Machine-learning estimates, not calculations

[surrogate r²SCAN+rVV10] CuPd(110)/GaPO4(01−12) (remark: this method failed a lab check: a work of adhesion's change between two substrates): separation work = 0.83 J m-2
[surrogate r²SCAN+rVV10] cubic Li2Te(111) on rhombohedral YOF(0001): ideal work of separation (W_sep) = 0.37 J m-2
[surrogate r²SCAN+rVV10] P6/mmm YCu5(10-10) on Pnma NdBO3(100) (remark: this method failed a lab check: work of separation): ideal work of separation (W_sep) = 1.66 J m-2
[surrogate r²SCAN+rVV10] tetragonal CoSn2(101) on hexagonal Co(10-10): ideal work of separation (W_sep) = 2.81 J m-2
[surrogate r²SCAN+rVV10] fcc Al(110) on cubic CdF2(111) (remark: this method failed a lab check: work of separation): ideal work of separation (W_sep) = 1.15 J m-2
[surrogate r²SCAN+rVV10] tetragonal CoSn2(110) on hexagonal Ti(0001): ideal work of separation (W_sep) = 3.36 J m-2
[surrogate r²SCAN+rVV10] P6/mmm TaB2(10-11) on Fm-3m CoSi2(110): ideal work of separation (W_sep) = 3.2 J m-2
[surrogate r²SCAN+rVV10] Cd(0001) on LaPO4(010) (monazite structure) (remark: this method failed a lab check: a work of adhesion's change between two substrates): separation work = 0.35 J m-2
[surrogate r²SCAN+rVV10] rhombohedral Sb(01-15) on cubic ScPd3(100): ideal work of separation (W_sep) = 2.28 J m-2
[surrogate r²SCAN+rVV10] Heusler Co2MnGe(100) on rhombohedral NaInSe2(10-14) (remark: this method failed a lab check: work of separation): ideal work of separation (W_sep) = 1.87 J m-2
[surrogate r²SCAN+rVV10] cubic ThN(100) on B2 ErMg(110): ideal work of separation (W_sep) = 2.01 J m-2
[surrogate r²SCAN+rVV10] Rh(001) on MoB(112) (α-MoB structure) (remark: this method has passed no lab check, and failed one on pairs that react): separation work = 4.94 J m-2